It is well established that the ML-estimated lattice constant c of P4/nmm YTaGe is 0.847 nm.
// ZrGeRh (P6̄2c): ML-estimated lattice parameter c is 4.38 Å